Rough figures, taken from calculations and perturbed at random

wurtzite GaN (P63mc), As_N-Cd_Ga complex
functional: approximate HSE06
remark: As_N–Cd_Ga can rearrange into a lower defect
transition level above valence band (0/-1): 1.4 eV

4H-SiC (P63mc), one C atom in an interstitial position and interstitial O side by side
functional: approximate HSE06
energy of the 0/-1 transition above the valence band top: 2.54 eV

zinc-blende BAs, As substituting for B paired with As substituting for B
functional: approximate HSE06
pair binding energy for a Fermi level at the conduction band's bottom: 0.66 eV

rhombohedral perovskite LaAlO3, nearest-neighbor pair of a vacant La site and N at an O site
functional: approximate HSE06
remark: the host may rearrange around N_O–v_La(0)
charge-neutral pair binding energy: 3.95 eV